Estimated by a model fitted to DFT

compound & functional & remark & work of separation [J/m2] \\
\hline
F-43m CuI(100) on I4/mmm K2HgO2(001) & ML-predicted r²SCAN+rVV10 & - & 0.26 \\
P2$_1$/m NbSe$_3$(001) on a Fm$\bar{3}$m Co$_2$MnGa(110) substrate & ML-predicted r²SCAN+rVV10 & - & 1.66 \\
Fd$\bar{3}$m ZrMo$_2$(111) on a Fm$\bar{3}$m Ir(111) substrate & ML-predicted r²SCAN+rVV10 & - & 6.28 \\
R-3m Ti5Al2C3(0001) on Fm-3m LaMg3(111) & ML-predicted r²SCAN+rVV10 & - & 2.4 \\
P2$_1$/c MoO$_2$(10$\bar{1}$) on a Pnma SrCaGe(001) substrate & ML-predicted r²SCAN+rVV10 & this method failed a lab check: work of separation & 1.58 \\
P6/mmm HfB$_2$(10$\bar{1}$1) on a P6$_3$/mmc Zr$_2$InN(0001) substrate & ML-predicted r²SCAN+rVV10 & - & 4.36 \\
Cmcm FeAl$_6$(001) on a R$\bar{3}$m RbHoSe$_2$(0001) substrate & ML-predicted r²SCAN+rVV10 & this method failed a lab check: work of separation & 0.25 \\
I$\bar{4}$2d CdSnAs$_2$(100) on an I4/mcm KN$_3$(001) substrate & ML-predicted r²SCAN+rVV10 & - & 0.45 \\
Fm-3m Al(111) on P63/mmc Ti(10-10) & ML-predicted r²SCAN+rVV10 & - & 3.44 \\
P$\bar{3}$m1 CaZn$_2$As$_2$(0001) on a Fm$\bar{3}$m Rb$_2$TeCl$_6$(111) substrate & ML-predicted r²SCAN+rVV10 & - & 0.35 \\
Sr(001) on Ti-ended Ti2AlC(0001) (211 MAX structure) & ML-predicted r²SCAN+rVV10 & this method has passed no lab check, and failed one on pairs that react & 1.69 \\
Pbam Y$_4$C$_5$(110) on a Fm$\bar{3}$m Pb(100) substrate & ML-predicted r²SCAN+rVV10 & - & 1.37 \\
Fm$\bar{3}$m ThN(100) on an I4/mcm Zr$_2$Ni(110) substrate & ML-predicted r²SCAN+rVV10 & - & 2.43 \\
P63/mmc Co(0001) on R-3 CrBr3(0001) & ML-predicted r²SCAN+rVV10 & this method failed a lab check: work of separation & 0.36 \\
Fddd TiGe$_2$(001) on a R$\bar{3}$ MgTiO$_3$(0001) substrate & ML-predicted r²SCAN+rVV10 & this method failed a lab check: work of separation & 1.08 \\
Y(0001) on Ti2N(101) (anti-rutile structure) & ML-predicted r²SCAN+rVV10 & this method has passed no lab check, and failed one on pairs that react & 2.63 \\
Fd-3m Ti2C(100) on Cmcm ZrGe2(010) & ML-predicted r²SCAN+rVV10 & - & 2.9 \\
Pm$\bar{3}$m Ba$_3$SnO(111) on a P4/nmm BiOI(001) substrate & ML-predicted r²SCAN+rVV10 & this method failed a lab check: work of separation & 0.83 \\
P6$_3$/m Nb$_3$S$_4$(10$\bar{1}$0) on a Pm$\bar{3}$m NbRh$_3$(100) substrate & ML-predicted r²SCAN+rVV10 & - & 2.25 \\
P6$_3$/mmc Ru(10$\bar{1}$0) on a C2/c BiO$_2$(001) substrate & ML-predicted r²SCAN+rVV10 & this method failed a lab check: work of separation & 2.89 \\
P4$_1$2$_1$2 TeO$_2$(110) on a P$\bar{3}$m1 Ho$_2$O$_2$Se(0001) substrate & ML-predicted r²SCAN+rVV10 & - & 0.81 \\
F$\bar{4}$3m BN(110) on a Cmcm DyCl$_3$(001) substrate & ML-predicted r²SCAN+rVV10 & - & 0.27 \\
Pnma FeB(001) on Amm2 KNbO3(100) & ML-predicted r²SCAN+rVV10 & this method failed a lab check: work of separation & 0.57 \\
P4/nmm TaMoN(001) on a P2/c ZnWO$_4$(010) substrate & ML-predicted r²SCAN+rVV10 & this method failed a lab check: work of separation & 1.13 \\